Predictions of a model fitted to DFT for real and hypothetical materials (not simulated directly):

Calculations on Hf₂Zn₄GaCu₄Ni (Pm, No. 6) with ML-r²SCAN yield a R at λ = 633 nm of 57.8 %.